Compound, Symmetry, Theory, Electronic permittivity
Tl2CdGeTe4, "I-42m, tetragonal", ML-HSE06, 11